Estimates for ideal, clean interfaces

a film of cubic Ir(110) on rhombohedral AlF3(10-14) was studied in estimated r2SCAN+rVV10 (remark: this method failed a lab check: work of separation), where its work of separation equals 0.7 J/m².
Within estimated r2SCAN+rVV10, a film of trigonal Ge2Sb2Te5(0001) on cubic BaTe(100) is found to have a work of separation of 0.3 J/m².